Estimates for ideal, clean interfaces

With ML-estimated r²SCAN+rVV10, we obtain for Na2S(110) covered by HoRh(110) (remark: this method failed a lab check: work of separation) a W_sep of 1.2 J m⁻². Calculations on rhombohedral Ga2O3(10-11) covered by VRh3(100) with ML-estimated r²SCAN+rVV10 (remark: this method failed a lab check: work of separation) yield a W_sep of 3 J m⁻². Calculations on I4/mcm CuAl2(110) on Pm-3m LuPd(100) with ML-estimated r²SCAN+rVV10 yield a W_sep of 2.9 J m⁻². With ML-estimated r²SCAN+rVV10, we obtain for Fm-3m Rh(111) on Pm-3m RuAl(100) a W_sep of 5 J m⁻². Calculations on HoHg(110) covered by Mo3Ge(110) with ML-estimated r²SCAN+rVV10 yield a W_sep of 3.3 J m⁻². With ML-estimated r²SCAN+rVV10, we obtain for P63/mmc PdTe(10-10) on P2/c NiWO4(120) (remark: this method failed a lab check: work of separation) a W_sep of 0.5 J m⁻². Calculations on B6P(0001) covered by V2AlC(0001) with ML-estimated r²SCAN+rVV10 (remark: this method failed a lab check: work of separation) yield a W_sep of 5.4 J m⁻². Calculations on trigonal GeO2(01-11) covered by Fe3Al2Si4(010) with ML-estimated r²SCAN+rVV10 (remark: this method failed a lab check: work of separation) yield a W_sep of 2.7 J m⁻². Calculations on Ti2GaC(0001) covered by ScPd3(100) with ML-estimated r²SCAN+rVV10 yield a W_sep of 4.6 J m⁻². Calculations on Na2HgO2(110) covered by TiAl3(101) with ML-estimated r²SCAN+rVV10 (remark: this method failed a lab check: work of separation) yield a W_sep of 3.2 J m⁻². With ML-estimated r²SCAN+rVV10, we obtain for InGaP2(112) [zincblende (110)] covered by TlCl(100) a W_sep of 0.4 J m⁻². With ML-estimated r²SCAN+rVV10, we obtain for Sm2O2S(0001) covered by LuPO4(100) a W_sep of 1.3 J m⁻².